Estimated by a model fitted to DFT

1. monoclinic HfO₂, complex formed by a Ba-on-Hf substitution and a Re-on-Hf substitution: ML-hybrid DFT (HSE06) (remark: shallow levels aren't counted) (-/2-) charge transition level above the VBM 4.22 eV
2. GaN, complex formed by a N interstitial and vanadium in an interstitial position: ML-estimated hybrid DFT (HSE06) (remark: shallow levels aren't counted) (3+/2+) charge transition level below the CBM 2.83 eV